Estimates from a network trained on simulations for possibly hypothetical materials.

HfSi2Pb4Se6O4 (C2) was studied in ML-HSE06, where its estimated band gap E$_{g}$ equals 2.1 eV.
cubic TmLi$_{3}$Fe$_{4}$O$_{12}$ (Im$\bar{3}$, cubic) was studied in ML-HSE06 (remark: 4f levels left out), where its estimated band gap E$_{g}$ equals 0.0 eV.
Within ML-HSE06, monoclinic Na$_{4}$HfTe$_{4}$ (P2$_{1}$/c, monoclinic) is found to have an estimated band gap E$_{g}$ of 2.9 eV.
tetragonal Cd$_{2}$TePb$_{4}$SO$_{12}$ (I4mm, tetragonal) was studied in ML-HSE06, where its estimated band gap E$_{g}$ equals 2.7 eV.
Within ML-HSE06, triclinic C$_{13}$H$_{13}$Y$_{3}$O$_{6}$ (P$\bar{1}$, triclinic) is found to have an estimated band gap E$_{g}$ of 4.6 eV.
Within ML-HSE06, trigonal LiCaCrF$_{6}$ (P$\bar{3}$1c, trigonal) is found to have an estimated band gap E$_{g}$ of 6.0 eV.
triclinic LuPO$_{4}$·H$_{2}$O (P$\bar{1}$, triclinic) was studied in ML-GW (G₀W₀@r²SCAN), where its estimated band gap E$_{g}$ equals 8.8 eV.
Within ML-HSE06+D3, tetragonal Li$_{2}$HgSnSe$_{4}$ (I$\bar{4}$2m, tetragonal) is found to have an estimated band gap E$_{g}$ of 1.9 eV.
Within ML-G0W0 with spin-orbit coupling, P4Te3S3 (Pmc21) is found to have an estimated band gap E$_{g}$ of 0.6 eV.
rhombohedral NaCeS$_{2}$ (R$\bar{3}$m, rhombohedral) was studied in ML-HSE06, where its estimated band gap E$_{g}$ equals 2.9 eV.
cubic Ru$_{2}$ZnSn (Fm$\bar{3}$m, cubic) was studied in ML-HSE06, where its estimated band gap E$_{g}$ equals 0.0 eV.
LiPuTlV2B3O13 (C2/m) was studied in ML-HSE06, where its estimated band gap E$_{g}$ equals 2.6 eV.
Within ML-HSE06, Ca2TaN3 (P-1) is found to have an estimated band gap E$_{g}$ of 3.2 eV.
Within ML-HSE06, Al7Ta3O18 (C2) is found to have an estimated band gap E$_{g}$ of 5.1 eV.
Within ML-HSE06+D3, trigonal MnGeTeO$_{6}$ (P321, trigonal) is found to have an estimated band gap E$_{g}$ of 2.8 eV.
Within ML-HSE06, BaSrCu2O4 (Amm2) is found to have an estimated band gap E$_{g}$ of 2.9 eV.
monoclinic ordered Ba$_{0.5}$Ca$_{0.5}$Mg$_{2}$N$_{2}$ (P2$_{1}$/m, monoclinic) was studied in ML-HSE06, where its estimated band gap E$_{g}$ equals 2.6 eV.
hexagonal Sm$_{3}$CoGaS$_{7}$ (P6$_{3}$, hexagonal) was studied in ML-HSE06+D3 (remark: 4f levels left out), where its estimated band gap E$_{g}$ equals 2.3 eV.
cubic Cs$_{2}$MnBaF$_{6}$ (Fm$\bar{3}$m, cubic) was studied in ML-HSE06, where its estimated band gap E$_{g}$ equals 5.2 eV.
Within ML-HSE06, rhombohedral MgPTe$_{3}$ (R$\bar{3}$, rhombohedral) is found to have an estimated band gap E$_{g}$ of 1.9 eV.
Within ML-HSE06, tetragonal ordered Cs$_{0.5}$Rb$_{1.5}$SrU$_{2}$S$_{7}$ (I4/mmm, tetragonal) is found to have an estimated band gap E$_{g}$ of 1.5 eV.
Within ML-HSE06, monoclinic Cs$_{2}$U$_{2}$BiS$_{6}$ (C2/m, monoclinic) is found to have an estimated band gap E$_{g}$ of 0.6 eV.
Y5PtSb2 (R-3m) was studied in ML-HSE06, where its estimated band gap E$_{g}$ equals 0.0 eV.
Within ML-G0W0 with spin-orbit coupling, tetragonal Li$_{4}$CaIn$_{2}$SiTe$_{4}$Se$_{4}$ (P$\bar{4}$2m, tetragonal) is found to have an estimated band gap E$_{g}$ of 2.6 eV.